Estimated by a model fitted to DFT

ML-predicted r²SCAN+rVV10 gives P-6m2 MoC(11-20) on I41/amd YSi2(103) an interfacial work of separation of 3.03 J m-2. ML-predicted r²SCAN+rVV10 predicts that Fm-3m Li2Se(111) on C2/c SrGa4O7(110) has an interfacial work of separation of 1.14 J m-2. ML-predicted r²SCAN+rVV10 predicts that MoO3(100) covered by FeNi(100) (remark: this method failed a lab check: work of separation) has an interfacial work of separation of 2.22 J m-2. ML-predicted r²SCAN+rVV10 gives P63/mmc Cd(0001) on Fm-3m CaTe(100) (remark: this method failed a lab check: work of separation) an interfacial work of separation of 0.49 J m-2. ML-predicted r²SCAN+rVV10 predicts that P6/mmm LaCu2(0001) on Fm-3m VN(100) has an interfacial work of separation of 1.8 J m-2. ML-predicted r²SCAN+rVV10 gives Sr3Sn2O7(100) covered by TiPtGe(100) an interfacial work of separation of 1.95 J m-2. ML-predicted r²SCAN+rVV10 predicts that MgF2(101) covered by Pt3Ge(101) (remark: this method failed a lab check: work of separation) has an interfacial work of separation of 0.6 J m-2. ML-predicted r²SCAN+rVV10 predicts that Pm-3m LaMg(100) on C2/m As2Te3(100) (remark: this method failed a lab check: work of separation) has an interfacial work of separation of 2.38 J m-2.